Pd [Fm-3m], dilute P solute | ML-r²SCAN | enthalpy of dissolution of the solute from its elemental form: -0.94 eV
orthorhombic FeNi2Rh3 (111) surface [Cmmm] | ML-r²SCAN | surface energy γ: 2.41 J m⁻²
tetragonal CaLa7In4Ge16Ir12 [P4mm] | ML-r²SCAN | incompressibility: 119 GPa
a-Al0.5P0.5O1.45N0.36/4H-SiC stack | ML-r2SCAN with hybrid band edges (remark: a learned potential made the glass; this method failed a lab check) | ΔE_c (barrier for electrons): 2.45 eV
As2K3S9 [P21/c] | ML-r2SCAN+rVV10 | incompressibility: 15.6 GPa
C15 PrMg2(110) on rock-salt MgO(100), fit 2 | ML-r2SCAN+rVV10 with HSE06 band edges (remark: this method failed a lab check; 4f levels left out) | n-type Schottky barrier height: 2.27 eV
tetragonal BaSr2CoO5 [I4/mcm] | ML-r2SCAN+U | shear modulus G: 49 GPa
CuPd(110)/MgF2(110) (rutile structure) stack | ML-r2SCAN+rVV10 (remark: this method failed a lab check) | separation work: 0.60 J m⁻²
tetragonal Cs2Mg2SbP [P4/mmm] | ML-r2SCAN+rVV10 | electron band mass: 0.32 m₀
rhombohedral ZnFeSi2O6 [R3] | ML-r2SCAN+U | incompressibility: 201 GPa
amorphous Cu25Ni36W4Zr35 | ML-r²SCAN (remark: a learned potential made the glass) | volumetric mass density: 8.34 g/cm3
monoclinic SbTe10AsSe11 [Cc] | ML-r2SCAN+rVV10 (remark: without LO-TO splitting) | highest optical phonon frequency at Γ: 231 1/cm
hexagonal TiSbH [P-6m2] | ML-r²SCAN | incompressibility: 109 GPa
hexagonal HfPtPd4Al2 [P-6m2] | ML-r²SCAN | shear modulus G: 57 GPa
cubic TiW(100) [bcc (100)] on chalcopyrite ZnSnSb2(110), fit 3 | ML-r2SCAN+rVV10 with HSE06 band edges (remark: this method failed a lab check) | n-type Schottky barrier height: 0.32 eV
cubic LiCl(100) grown on trigonal SrGeTeO6(0001) | ML-r2SCAN+rVV10 with HSE06 band edges | valence band lineup (film measured from the substrate): -0.97 eV
monoclinic Ba2U3O8 (201) surface [C2/m] | ML-r2SCAN+U | surface energy γ: 0.71 J m⁻²
YSi/AlGaN2(0001) | ML-r2SCAN with HSE06 band edges (remark: this method failed a lab check) | n-type Schottky barrier height: 0.84 eV
tetragonal Ru3GaGe2 [P4/mmm] | ML-r²SCAN | estimated energy band gap: 0.00 eV
In0.125Al0.8125Ga0.0625N/Ga0.625Al0.375N heterojunction on a (10−10) ZnO substrate | ML-HSE06 with spin–orbit coupling (remark: this method failed a lab check) | conduction band lineup (second layer measured from the first layer): -0.12 eV
TiCo2/AlGaSb2(110) | ML-r²SCAN | interface energy per unit area: 0.93 J m⁻²
monoclinic PdSiSe [P21/c], T/K = 300 | ML-r²SCAN | lattice thermal conductivity without isotope scattering: 17.4 W/(m K)
Cd0.625Zn0.375Se/Al0.75Ga0.25As0.375Sb0.625 heterojunction on a (001) In0.375Al0.625As substrate | ML-HSE06 with spin–orbit coupling (remark: this method failed a lab check) | valence band lineup (first layer measured from the second layer): -1.18 eV
HfN(100) contact to single-layer α-In2Se3 (octahedral In down) | ML-r2SCAN+rVV10 | unrelaxed work of adhesion: 2.49 J m⁻²